Estimates, from a fitted model

# ML-estimated high-frequency relative permittivity
Ag₄Au₆Se₅ | 11.3
Sn0.9Pb0.1Cl2 | 4.92
Pb₀.₇Na₀.₃Te [Fm3̄m, #225] | 16.3
arsenic trifluoride (AsF₃) | 2.27
Ca₂ZnSb₂ | 10.9
HfCd₄Se₄S₂ | 6.4
germanium carbide (GeC) | 7.3
Fe₃Ni₆P₄Br₃O₁₉ | 3.71